Estimates, from a fitted model

Table. ML-estimated static dielectric constant.
tantalum iridium oxide Ta₂Ir₃O₁₁ = 20.4
orthorhombic NbCoTeO₆ (P2₁2₁2, #18) = 16.0
NaBrO2 = 6.2
SbBr₀.₀₆Cl₄.₉₄ = 4.77
Si0.76Sn0.24O2 = 6.7
CuVHO3 = 10.5
yttrium titanium niobium oxide YTiNbO₆ = 25.2
lanthanum erbium lutetium oxide La₂ErLuO₆ = 26.2